Surrogate-model predictions

Task: estimate the surrogate r²SCAN+rVV10 result for orthorhombic Ru₂Si (010) covered by cubic LaPt₂ (100).
Answer: work of separation 3.13 J/m²

Q: What does surrogate r²SCAN+rVV10 give for TaN (101̄0) [P6̄2m] covered by cubic Ti₃AlN (110)?
A: The work of separation is 5.64 J/m².

Q: What does surrogate r²SCAN+rVV10 give for cubic NaI (100) covered by cubic Sr₃SnO (100) (remark: this method failed a lab check: work of separation)?
A: The work of separation is 0.44 J/m².

Q: What does surrogate r²SCAN+rVV10 give for hexagonal Hf₅Ge₃ (101̄0) covered by tetragonal Gd₂BiO₂ (001)?
A: The work of separation is 2.79 J/m².

Task: estimate the surrogate r²SCAN+rVV10 result for trigonal SnSe₂ (0001) covered by hexagonal Sr₃GaN₃ (0001).
Answer: work of separation 0.62 J/m²

Task: estimate the surrogate r²SCAN+rVV10 result for tetragonal TiGa₃ (001) covered by cubic HoTl (111).
Answer: work of separation 2.24 J/m²

Task: estimate the surrogate r²SCAN+rVV10 result for monoclinic Cu₆Sn₅ (001) covered by cubic PdCu₃ (100).
Answer: work of separation 2.67 J/m²

Q: What does surrogate r²SCAN+rVV10 give for orthorhombic MgTi₂O₅ (001) covered by GaSe (0001) [P6̄m2]?
A: The work of separation is 0.27 J/m².